1. Al8Si3C3O24 in Imma, no. 74, at a temperature of 300 K: ML-DFT-r2SCAN percentage of lattice thermal conductivity from wave-like tunnelling 7.2
2. C4H4NaF4N2NbO in Cmce: ML-r2SCAN+rVV10 shifted to the HSE06 gap Δn (long-wavelength limit) 0.198